{"formula": "Hf2Zn12SiN12", "sg": "Pmc21", "xc": "ML-r²SCAN", "hole density of states mass [m_e]": 2.4}